Estimates, from a fitted model

For each compound: ML-estimated melting point [K]; ML-estimated ΔH_f [eV/atom]; ML-estimated Vickers hardness H_V [HV]
CaNiI2Cl2: 900 -1.4 135
NaH0.1F0.9: 1105 -2.8 80
Sn3Pd5: 1332 -0.63 481
EuHgGeS4: 1170 -1.0 190
KMg13: 820 0.01 132
AgBrI2: 459 -0.25 50
BrO5: 225 0.16 101
Na8GeO6 (R-3): 1183 -1.8 294
CaMn2ZnGe3: 1188 -0.33 525
Na6CdH8: 678 -0.21 131
Eu2ZnI4Br2: 815 -1.7 84
TiGa2: 1449 -0.44 405
KCaCl3: 968 -2.6 44.6
Rb3SbSe4: 886 -1.0 73
Lu3Sn2: 2055 -0.74 352
HgAg3O2 (Ibam): 841 -0.27 147
AgYSe2: 1394 -1.4 160
NaReSe4: 854 -0.48 127
BaMo2: 1419 0.28 308
Eu2S3: 1834 -2.2 298
ClO (Aea2): 149 -0.14 61
AsW2Sn: 1616 0.08 623
Ti0.99Mn0.01O2: 2075 -3.3 849
Cu2GeSe2.7S0.3: 956 -0.30 275
Eu5Li2Ge4: 1362 -0.74 277
IrNi2: 1794 0.00 205
Zr5As3 (Pnma): 2332 -1.2 796
PrB2: 2162 -0.56 1181
AgH (I4/mmm): 693 0.19 119
MgN2: 1180 -0.31 620
Ti5Rh3: 1778 -0.63 549
YCa (Im-3m): 1267 -0.02 49.9